| compound | symmetry | case | method | result |
|---|---|---|---|---|
| BeGe₂MgN₄ | Pc | temperature: 300 | ML-r²SCAN | mean κ_lat at room temperature with no phonon–isotope scattering (r2SCAN phonon BTE) 56 W/(m·K) |
| Sc3CuSnSe7 | P-1 | - | ML-r²SCAN+rVV10 | mean κ_lat at room temperature with no phonon–isotope scattering (r2SCAN phonon BTE) 1.87 W/(m·K) |
| CsKHfSe3 | C2/c | - | ML-r²SCAN | mean κ_lat at room temperature with no phonon–isotope scattering (r2SCAN phonon BTE) 0.55 W/(m·K) |
| Ba₄F₂₀Nb₃ | Cc | evaluated at temperature T = 300 K | ML-r²SCAN | lattice thermal conductivity without isotope scattering 0.82 W/(m·K) |